Estimated by a model fitted to DFT

## wurtzite AlN (space group P63mc), P_Al substitution beside Li in place of one Al atom
ML-HSE06 results
complex binding energy for total charge +2: 0.68 eV

## ZnTe, substitutional S on the Te sublattice diffusing with a Te vacancy in the 0 charge state, zinc-blende
ML-estimated r2SCAN results
long-range migration barrier: 1.95 eV

## HfO2 (space group Pca21), W on the Hf sublattice as a nearest neighbour of the W_Hf substitutional defect
surrogate HSE06 results
pair binding energy at total charge -2: 0.36 eV

## zinc-blende InP, nearest-neighbor pair of a Li_i interstitial and a chromium atom at an interstitial site
estimated HSE06 results
remark: shallow levels aren't counted
depth of the +3/+2 level below the CBM: 1.22 eV

## rhombohedral perovskite LaAlO3, complex of C in place of one O atom and Cd in place of one La atom
surrogate HSE06 results
binding energy (positive if they attract) (Fermi level at mid-gap): 1.6 eV

## bulk 2H-WSe2, Ga at a site normally held by W and P substituting for Se on neighbouring sites
ML-estimated HSE06 results
binding energy (positive if they attract) (Ga_W(0) + P_Se(0) → Ga_W–P_Se(0)): 0.74 eV

## α-Al2O3, complex of the Co_i defect and the Cr interstitial at nearest-neighbour separation
ML-HSE06 results
remark: shallow levels aren't counted
ε(0/-1) − E_V: 7.04 eV

## alpha-quartz GeO2 (space group P3121), Na on Ge's site next to a vacancy of O
estimated HSE06 results
remark: shallow levels aren't counted
ε(+1/0) referenced to the valence band edge: 2.22 eV

## SiC, Si-site Sc with an adjacent Si vacancy, q = -1, 4H
ML-r2SCAN results
long-range migration barrier: 4.35 eV

## wurtzite ZnO, N on O's site next to P on O's site
ML-estimated HSE06 results
remark: shallow levels aren't counted
transition level below conduction band (+3/+2): 2.1 eV

## GaSb, interstitial vanadium diffusion, +1 charge state
ML-predicted HSE06 results
migration barrier: 0.81 eV

## cubic Y2O3 (space group Ia-3), complex of Sc on the Y site and substitutional Y on the O sublattice
ML-estimated HSE06 results
energy released by the reaction Sc_Y(0) + Y_O(+3) → Sc_Y–Y_O(+3): 1.07 eV

## beta-Si3N4, complex of a silver atom occupying a silicon site and a carbon interstitial
estimated HSE06 results
remark: shallow levels aren't counted
0/-1 thermodynamic level (from VBM): 2.03 eV

## zinc-blende GaAs, Al_Ga-B_Ga pair
ML-estimated HSE06 results
binding energy with the Fermi level at the conduction band's bottom: -0.02 eV

## Hf0.5Zr0.5O2 in hafnia's polar orthorhombic form, with Hf and Zr in alternate (001) planes, Hf occupying one Zr site and Y at a site normally held by Hf side by side
ML-predicted HSE06 results
fixed-charge binding energy for Hf_Zr(0) + Y_Hf(0) → Hf_Zr–Y_Hf(0): 0.02 eV

## hexagonal La2O3, zirconium on the lanthanum site paired with an extra, interstitial chromium atom
estimated HSE06 results
association energy for Zr_La(+1) + Cr_i(+3) → Zr_La–Cr_i(+4): 0.28 eV